largely disordered CuSr on amorphous ZrO2 by ML-r2SCAN (remark: a learned potential made the glass; this method failed a lab check) -> effective gate work function φm,eff 3.52 eV
HfNi on amorphous SiO2 by ML-r2SCAN (remark: a learned potential made the glass; this method failed a lab check) -> effective gate work function φm,eff 3.79 eV
crystalline Ti3HfN4 on amorphous SiO2 by ML-r2SCAN (remark: a learned potential made the glass; this method failed a lab check) -> effective gate work function φm,eff 3.37 eV
crystalline AlTa/a-ZrO₂ by ML-r2SCAN (remark: a learned potential made the glass; this method failed a lab check) -> effective gate work function φm,eff 3.70 eV
crystalline W₃ZrC₄/a-HfO₂, interfacial oxygen 7 nm⁻² by ML-r2SCAN (remark: a learned potential made the glass; this method failed a lab check) -> effective gate work function φm,eff 4.11 eV
crystalline Hf3ScN4 on amorphous Al2O3 by ML-r2SCAN (remark: a learned potential made the glass; this method failed a lab check) -> effective gate work function φm,eff 4.91 eV
crystalline Al₃TiN₄/a-HfO₂ by ML-r2SCAN (remark: a learned potential made the glass; this method failed a lab check) -> effective gate work function φm,eff 3.51 eV
largely disordered Pt₃Sr/a-Al₂O₃, interfacial oxygen 7 nm⁻² by ML-r2SCAN (remark: a learned potential made the glass; this method failed a lab check) -> effective gate work function φm,eff 4.97 eV
W₃Ta/a-SiO₂ by ML-r2SCAN (remark: a learned potential made the glass; this method failed a lab check) -> effective gate work function φm,eff 4.11 eV
crystalline Mo₃Be/a-SiO₂ by ML-r2SCAN (remark: a learned potential made the glass; this method failed a lab check) -> effective gate work function φm,eff 4.20 eV
crystalline HfNbC2 on amorphous Al2O3 with 4.5 O/nm² between them by ML-r2SCAN (remark: a learned potential made the glass; this method failed a lab check) -> effective gate work function φm,eff 3.82 eV
crystalline MoWC₂/a-Al₂O₃ by ML-r2SCAN (remark: a learned potential made the glass; this method failed a lab check) -> effective gate work function φm,eff 4.19 eV
ZrBi on amorphous Al2O3 by ML-r2SCAN (remark: a learned potential made the glass; this method failed a lab check) -> effective gate work function φm,eff 4.02 eV
crystalline Hf₃VC₄/a-Al₂O₃, interfacial oxygen 4.5 nm⁻² by ML-r2SCAN (remark: a learned potential made the glass; this method failed a lab check) -> effective gate work function φm,eff 3.70 eV
Re₃Pb/a-Al₂O₃ by ML-r2SCAN (remark: a learned potential made the glass; this method failed a lab check) -> effective gate work function φm,eff 4.45 eV
MoZr/a-ZrO₂ by ML-r2SCAN (remark: a learned potential made the glass; this method failed a lab check) -> effective gate work function φm,eff 3.76 eV
crystalline Pt3Ni on amorphous SiO2 by ML-r2SCAN (remark: a learned potential made the glass; this method failed a lab check) -> effective gate work function φm,eff 5.21 eV
largely disordered Tc₃Ca/a-Al₂O₃, interfacial oxygen 4.5 nm⁻² by ML-r2SCAN (remark: a learned potential made the glass; this method failed a lab check) -> effective gate work function φm,eff 3.58 eV
BiZn/a-Al₂O₃ by ML-r2SCAN (remark: a learned potential made the glass; this method failed a lab check) -> effective gate work function φm,eff 4.14 eV
La3Au on amorphous ZrO2 by ML-r2SCAN (remark: a learned potential made the glass; this method failed a lab check) -> effective gate work function φm,eff 3.57 eV
Mg₃Ti/a-Al₂O₃, interfacial oxygen 7 nm⁻² by ML-r2SCAN (remark: a learned potential made the glass; this method failed a lab check) -> effective gate work function φm,eff 3.27 eV
Bi₃Y/a-HfO₂, interfacial oxygen 2 nm⁻² by ML-r2SCAN (remark: a learned potential made the glass; this method failed a lab check) -> effective gate work function φm,eff 4.00 eV
Nb3Hf on amorphous Al2O3 by ML-r2SCAN (remark: a learned potential made the glass; this method failed a lab check) -> effective gate work function φm,eff 3.78 eV
crystalline Cr3HfN4 on amorphous Al2O3 with 7 O/nm² between them by ML-r2SCAN (remark: a learned potential made the glass; this method failed a lab check) -> effective gate work function φm,eff 5.46 eV
GaMg/a-ZrO₂ by ML-r2SCAN (remark: a learned potential made the glass; this method failed a lab check) -> effective gate work function φm,eff 3.56 eV
Sr₃Sc/a-ZrO₂ by ML-r2SCAN (remark: a learned potential made the glass; this method failed a lab check) -> effective gate work function φm,eff 3.54 eV
Nb₃La/a-Al₂O₃ by ML-r2SCAN (remark: a learned potential made the glass; this method failed a lab check) -> effective gate work function φm,eff 3.43 eV
NbLa on amorphous ZrO2 with 2 O/nm² between them by ML-r2SCAN (remark: a learned potential made the glass; this method failed a lab check) -> effective gate work function φm,eff 3.50 eV
FeTi/a-HfO₂ by ML-r2SCAN (remark: a learned potential made the glass; this method failed a lab check) -> effective gate work function φm,eff 3.61 eV
AgSi on amorphous HfSiO4 by ML-r2SCAN (remark: a learned potential made the glass; this method failed a lab check) -> effective gate work function φm,eff 4.22 eV
crystalline VC/a-HfO₂ by ML-r2SCAN (remark: a learned potential made the glass; this method failed a lab check) -> effective gate work function φm,eff 4.51 eV
crystalline Ti₃ZrC₄/a-ZrO₂ by ML-r2SCAN (remark: a learned potential made the glass; this method failed a lab check) -> effective gate work function φm,eff 4.57 eV